Properties predicted by machine learning for materials that may not exist.

formula; space group; functional; result
orthorhombic Ba₆SrPb₂F₁₈; Immm, No. 71; ML-r²SCAN shifted to the HSE06 gap; direct optical absorption onset E_onset at 10 μm⁻¹ 6.98 eV
tetragonal Cr₂VTe₄; P4̄m2, No. 115; ML-r2SCAN; ρλ along the worst axis 115 ×10⁻¹⁶ Ω m²
orthorhombic La₈Au₂Al; Imm2, No. 44; ML-r2SCAN; avg. Im ε_inter for λ from 800 to 2500 nm 54.2
monoclinic Sr₂Ca₆YAl₃Si₂Ge₆; C2/m, No. 12; ML-r2SCAN; C11 110 GPa
tetragonal Co₂RhO₄; I4₁/amd, No. 141; ML-r²SCAN+U; conduction-band effective mass parallel to the ab plane 1.08 m_e
rhombohedral Zn₄MnS₅; R3m, No. 160; ML-r²SCAN shifted to the HSE06 gap; direct optical absorption onset E_onset at 1 μm⁻¹ 3.47 eV
K3Cd2Cl2F5; I4/mmm; ML-r²SCAN+SOC; valence-band spin-splitting coefficient α 0.0000 eV Å
trigonal V₂Ge₂Ir₅O₂₁; P3̄m1, No. 164; ML-r²SCAN+rVV10; D(EF) 0.237 per eV per atom